Estimated by a model fitted to DFT

formula  symmetry  system  theory  binding energy (attraction positive) for Cd_Hf(0) + v_Hf(0) → Cd_Hf–v_Hf(0) [eV]
HfO2  Pca21  Cd in place of one Hf atom paired with a vacant Hf site  estimated HSE06  1.27